Compound	Symmetry	Case	Method	Workfunction [eV]
Pd4Al13Sc14 (010)	Cm	-	ML-GGA-PBEsol	3.87
PtTi3N2	P63/mmc	(11-22) surface	ML-r²SCAN	3.60
Ca3La12Sc5N15	P2	(103) surface	ML-r²SCAN	2.37
ZnNi3 (001)	P4/mmm	-	ML-r²SCAN	4.37
NdB4 (311)	P4/mbm	-	ML-r²SCAN	3.60
AgIn6W (112)	P4/mmm	-	ML-r²SCAN	4.15
Cu2La3 (210)	P4/mbm	-	ML-r²SCAN	2.92
In4TiLi3 (11-23)	R-3m	-	ML-r²SCAN	3.76
HfNb3C3N	P4/mmm	(103) surface	ML-r²SCAN	3.34
Zn2SiTe4	P-3m1	(01-14) surface	ML-r2SCAN+rVV10	5.09
Pt6Ge2N (101)	P4/mnc	-	ML-GGA-PBEsol	5.21
FeAlB3 (101)	Cmcm	-	ML-r²SCAN	4.62
BiMg4 (231)	I4/m	-	ML-r²SCAN	3.68
Zn4Au3Ba (001)	P4/mmm	-	ML-r²SCAN	1.88
FeCoN2 (102)	I-42d	-	ML-r²SCAN	5.03
Cu2Pd3 (010)	Cmmm	-	ML-r²SCAN	5.05
MnTaLiH6 (110)	F-43m	-	ML-r²SCAN	3.67
Mn2Rb3S4 (31-1)	C2/c	-	ML-r2SCAN+rVV10	3.55
TlSc4S2 (130)	Cmcm	-	ML-r2SCAN+rVV10	3.48
LaW2As5	P4/mmm	(100) surface	ML-r²SCAN	4.44
Co2Zr6N (203)	C2/m	-	ML-r²SCAN	3.75
OMg2Au3 (30-31)	P6/mmm	-	ML-r²SCAN	4.31
VMo3 (010)	Cmcm	-	ML-r²SCAN	4.62
GaRu2Ba (0001)	R-3m	-	ML-r2SCAN+rVV10	1.90
AlZn2Hf (101)	P4/mmm	-	ML-GGA-PBEsol	4.12
RhInZn6Ca2N2 (001)	Pmm2	-	ML-r²SCAN	3.60
Pd3As (130)	Cmcm	-	ML-r²SCAN	4.89
Au3Ga2 (01-12)	R-3m	-	ML-r²SCAN	4.57
Al2MoSi (100)	I-4m2	-	ML-r²SCAN	4.35
Ga4Zr2Mg9Sm3 (10-12)	P-3m1	-	ML-r²SCAN	3.59
AlYB4 (101)	P4/mmm	-	ML-r²SCAN	3.69
Sr2ZnAl7	P4mm	(100) surface	ML-r²SCAN	3.73